Machine-learning estimates, not calculations

ML-predicted r2SCAN+rVV10 run on film of MgCN2 (01-12) [R-3m] on SiO2 (001) [P41212] finished: work of separation W_sep = 1 J/m^2
ML-predicted r2SCAN+rVV10 run on film of Co (111) [Fm-3m] on TiO (001) [C2/m] finished: work of separation W_sep = 2.97 J/m^2
ML-predicted r2SCAN+rVV10 run on film of Ru (0001) [P63/mmc] on Ca (110) [Fm-3m] finished: work of separation W_sep = 2.54 J/m^2
ML-predicted r2SCAN+rVV10 run on film of MgPd (111) [Pm-3m] on Nb (100) [Im-3m] finished: work of separation W_sep = 3.51 J/m^2
ML-predicted r2SCAN+rVV10 run on film of KHoS2 (0001) [R-3m] on GaS (0001) [P63/mmc] finished: work of separation W_sep = 0.19 J/m^2
ML-predicted r2SCAN+rVV10 run on film of Co (110) [Fm-3m] on RbBr (110) [Fm-3m] (remark: this method failed a lab check: work of separation) finished: work of separation W_sep = 0.43 J/m^2
ML-predicted r2SCAN+rVV10 run on film of LuMg (100) [Pm-3m] on SrF2 (111) [Fm-3m] (remark: this method failed a lab check: work of separation) finished: work of separation W_sep = 1.05 J/m^2
ML-predicted r2SCAN+rVV10 run on Fm-3m Fe3Si(111) on Pm-3m PdCu3(111) finished: work of separation W_sep = 3.23 J/m^2
ML-predicted r2SCAN+rVV10 run on Sb(0001) on BaO(110) (rock salt structure) (remark: this method failed a lab check: a work of adhesion's change between two substrates) finished: work of separation W_sep = 0.7 J/m^2
ML-predicted r2SCAN+rVV10 run on film of CoSi (111) [P213] on CoGe2 (110) [Cmce] finished: work of separation W_sep = 3.64 J/m^2
ML-predicted r2SCAN+rVV10 run on film of Y3Ge5 (011) [Fdd2] on TiRe (100) [Pm-3m] finished: work of separation W_sep = 4.29 J/m^2
ML-predicted r2SCAN+rVV10 run on Li (110) on Sr-ended SrZrO3 (010) (remark: this method failed a lab check: a work of adhesion's change between two substrates) finished: work of separation W_sep = 0.92 J/m^2
ML-predicted r2SCAN+rVV10 run on film of VRh3 (100) [Pm-3m] on FeGa3 (001) [P42/mnm] (remark: this method failed a lab check: work of separation) finished: work of separation W_sep = 3.96 J/m^2
ML-predicted r2SCAN+rVV10 run on film of Sc3InN (110) [Pm-3m] on ZrSiO4 (100) [I41/amd] (remark: this method failed a lab check: work of separation) finished: work of separation W_sep = 1.52 J/m^2
ML-predicted r2SCAN+rVV10 run on Pt(111) on RuB2(110) (ruthenium diboride structure) (remark: this method has passed no lab check, and failed one on pairs that react) finished: work of separation W_sep = 4.3 J/m^2
ML-predicted r2SCAN+rVV10 run on Fm-3m SrSe(100) on Fm-3m NaF(100) finished: work of separation W_sep = 0.49 J/m^2